Cr (110) bonded to W-terminated CuAl2-type W2B (001) by ML-r²SCAN+rVV10 (remark: this method failed a lab check) -> W_sep 5.22 J m-2
Rb3Mo2O6F3 (P63/mmc) by ML-r2SCAN -> effective mass of holes 7.3 m0
Mg0.38Si0.27Y0.22Ti0.13O0.902N0.405 glass by ML-r2SCAN (remark: a learned potential made the glass) -> E_form -2.54 eV atom⁻¹
Ba2Al (I4/mmm), neutral V_Al, Al-rich conditions by ML-r2SCAN -> formation enthalpy 0.67 eV
Rb3LuSbP (0001) (R3), from the bulk band edges by ML-HSE06 -> ionisation energy 2.09 eV
Y2BeGa3Si17 (031) (Pma2) by ML-r2SCAN -> vacuum work function 4.40 eV
Pd8Ge2Te (130) (Imma) by ML-r2SCAN -> vacuum work function 4.75 eV
YTe/Si (100), with P segregated at the interface by ML-r2SCAN -> interface energy E_int 0.19 J m-2
chromium tetrafluoride (C2/m) by ML-r²SCAN+U -> incompressibility 24.7 GPa
LuMnC2 (P63/mmc) by ML-r2SCAN -> incompressibility 169 GPa
boron subarsenide (B6As), Ba_As, at the defect's most favorable μ limit by ML-r²SCAN with HSE06 band edges (remark: further charges may be stable) -> ΔH_f (E_F = E_VBM + E_g/2) 5.98 eV
InAlO3 (P63/mmc), Zn_In, at the defect's most favorable μ limit by ML-r²SCAN with HSE06 band edges (remark: further charges may be stable) -> ΔH_f (E_F = E_VBM + E_g/2) 0.98 eV
BaAc2O4 (Fd-3m) by ML-r2SCAN (remark: without LO-TO splitting) -> highest-frequency Γ mode without LO–TO splitting 469 cm^-1
Fe2CuNi (111) (Fm-3m) by ML-r2SCAN -> vacuum work function 4.34 eV
Si0.75Ge0.25/Si0.40625Ge0.59375 heterojunction, coherently strained to (001)-oriented Si0.46875Ge0.53125 by ML-HSE06+SOC (remark: this method failed a lab check) -> band offset VBM(Si0.75Ge0.25) − VBM(Si0.40625Ge0.59375) -0.22 eV
SrCdH12C6O12 (C2/c) by ML-r²SCAN and r²SCAN+rVV10 -> high-frequency dielectric constant 2.48
K3TeSeOBr (P-42m) by ML-r2SCAN -> incompressibility 17.2 GPa
In0.25Ga0.75As/In0.375Ga0.625As0.9375P0.0625 heterojunction, coherently strained to (001)-oriented GaAs0.9375Sb0.0625 by ML-HSE06+SOC (remark: this method failed a lab check) -> band offset CBM(In0.375Ga0.625As0.9375P0.0625) − CBM(In0.25Ga0.75As) -0.05 eV
SrPd(SeO3)2 (C2/c) by ML-r2SCAN (remark: without LO-TO splitting) -> highest-frequency Γ mode without LO–TO splitting 839 cm^-1
(Sn,Ho)O_x-inserted amorphous SiO2/HfO2 (inserted cations: 75% Sn, 25% Ho) by ML-r2SCAN (remark: a learned potential made the glass; this method failed a lab check; the HfO2 is largely crystalline) -> ΔV_th -0.090 V
Im-3m Fe(110) on R-3m Pt3Te4(0001) by ML-r²SCAN+rVV10 (remark: this method failed a lab check) -> W_sep 1.99 J m-2
Te5CuSb2 (I4/mcm), (110) surface by ML-r2SCAN -> vacuum work function 4.72 eV
GeSe (001) (Pnma) covered by CeO2 (111) (Fm-3m) by ML-r²SCAN+rVV10 with HSE06 band edges -> band offset VBM(CeO2) − VBM(GeSe) -2.42 eV
Au2Ti7N6 (10-12) (P-3m1) by ML-RPBE -> H adsorption energy (RPBE) -0.47 eV
Ca2Zn3Ge (Pmm2) by ML-r²SCAN, from the Fermi surface -> average Drude plasma frequency 4.63 eV
Co(O2)(TaO3) (P212121) by ML-r2SCAN -> estimated electronic band gap 0.50 eV
Si0.4375Ge0.5625/In0.4375Al0.5625As0.5P0.5 heterojunction, coherently strained to (001)-oriented Si by ML-HSE06+SOC (remark: this method failed a lab check) -> band offset VBM(Si0.4375Ge0.5625) − VBM(In0.4375Al0.5625As0.5P0.5) 0.54 eV
Cr3B (Pm-3n), Cr vacancy diffusion, path: the easiest by ML-r²SCAN on a learned potential's paths -> barrier height for migration 1.77 eV
K3Na3N2O8 (Pbcn), (001) surface by ML-r2SCAN -> specific surface energy 0.44 J m-2
Cu2Zn7Ga2 (C2/m) by ML-r2SCAN -> plasma frequency ω_p 6.72 eV
crystalline Os3Ti/amorphous ZrO2 gate stack, interfacial oxygen 2 nm⁻² by ML-r2SCAN (remark: a learned potential made the glass) -> W_sep (unrelaxed) 3.36 J m-2
In23Ge32Si45 glass by ML-r2SCAN (remark: a learned potential made the glass) -> total dielectric constant (electronic + ionic) 21.8